{"compound": "Mg3Co4Ta2", "space_group": "P-3m1", "method": "ML-r2SCAN", "average interband ε₂ between 800 and 2500 nm": 29.5}
{"compound": "In3Bi4Zn2", "space_group": "C2/m", "method": "ML-r2SCAN", "average interband ε₂ between 800 and 2500 nm": 61.7}
{"compound": "ZnFe2B4", "space_group": "Immm", "method": "ML-r2SCAN", "average interband ε₂ between 800 and 2500 nm": 33.1}
{"compound": "CaMgPdAl2", "space_group": "Imm2", "method": "ML-r2SCAN", "average interband ε₂ between 800 and 2500 nm": 28.8}
{"compound": "SrPdAg2", "space_group": "Cmcm", "method": "ML-r2SCAN", "average interband ε₂ between 800 and 2500 nm": 28.3}
{"compound": "HfPd4Al8", "space_group": "I4/mmm", "method": "ML-r2SCAN", "average interband ε₂ between 800 and 2500 nm": 39.3}
{"compound": "Sc6NbIn", "space_group": "P4/mmm", "method": "ML-r2SCAN", "average interband ε₂ between 800 and 2500 nm": 41.3}
{"compound": "Ca5Sc2Zn7As2", "space_group": "R-3m", "method": "ML-r2SCAN", "average interband ε₂ between 800 and 2500 nm": 29.4}
{"compound": "Pd8B2As", "space_group": "C2/m", "method": "ML-r2SCAN", "average interband ε₂ between 800 and 2500 nm": 36.2}
{"compound": "SnAg2Al", "space_group": "P4/mmm", "method": "ML-r2SCAN", "average interband ε₂ between 800 and 2500 nm": 41.8}
{"compound": "TmMg7Sc3V4", "space_group": "P6/mmm", "method": "ML-r2SCAN", "average interband ε₂ between 800 and 2500 nm": 39.3}
{"compound": "La2Cu4Ge3As", "space_group": "R3m", "method": "ML-r2SCAN", "average interband ε₂ between 800 and 2500 nm": 29.7}
{"compound": "Ru2PdP", "space_group": "Pmmn", "method": "ML-r2SCAN", "average interband ε₂ between 800 and 2500 nm": 43.8}
{"compound": "Mg3Hf2Ni2", "space_group": "Cmmm", "method": "ML-r2SCAN", "average interband ε₂ between 800 and 2500 nm": 43.3}
{"compound": "HfIr6Sb", "space_group": "P4/mmm", "method": "ML-r2SCAN", "average interband ε₂ between 800 and 2500 nm": 32.7}
{"compound": "BaSr2Al2Sb4", "space_group": "C2/m", "method": "ML-r2SCAN+rVV10", "average interband ε₂ between 800 and 2500 nm": 2.9}